Estimates, from a fitted model

For each compound: ML-estimated phonon thermal conductivity [W/(m K)]; ML-estimated volume per atom [Å³ per atom]
Im-3 Ce0.8645Dy0.0455Fe4Bi11.97, 0.85, 25.7
CaNi3Sn2, 3.46, 17.71
I4/mmm Ca0.99Sr0.01Mn2P2, 5.6, 18.95
Ce4AgPt, 1.84, 28.6
ordered AsIn0.125Ga0.875, 16.0, 23.3
Ce0.91Fe3.94Os0.06Sb11.97, 1.53, 22.2
Tl2ZnGeTe4, 0.397, 30.2
Ca7GaSi3Sb3As6, 1.26, 25.5
TaCoAu, 6.1, 14.95
Ca0.98Fe3.4Cd0.6Sb12.08, 1.41, 23.0
CoSi0.91Ge0.09, 6.9, 11.27
CuGa0.16Al0.84O2, 21.5, 10.36
Ge0.5Sn0.5Se2, 1.58, 28.3
Ba2HgTe3, 0.54, 37.2
Ag2CdSnS4, 0.71, 24.2
Zn0.8Ir0.2, 1.97, 14.77
MoSRu, 6.0, 14.49
Ca0.98Fe3.4Sb12.08Ru0.6, 1.50, 22.6
Ta0.81Co0.8Pr0.2Sb, 4.21, 18.72
Ca4KAs3, 1.89, 29.9
CuGa0.54Al0.46Te2, 6.1, 26.9
Cmcm K2CuAs, 1.12, 28.0
Mo0.47Nb0.53S2, 14.2, 18.45
LaMn2As2, 3.78, 20.9
PrAuTe, 1.52, 26.8
SrBe2Sb2, 7.3, 23.3
CrCd2Sn2P5, 3.03, 22.0
F-43m CeTeS, 2.38, 26.7
Lu5Ga4Ag3Se6S9, 1.55, 22.9
RuGe0.1Sb2Fe0.9, 2.15, 18.20
Sb2S0.6Se2.4, 0.75, 26.5
BaNi0.3Fe0.7Ge3, 2.43, 20.8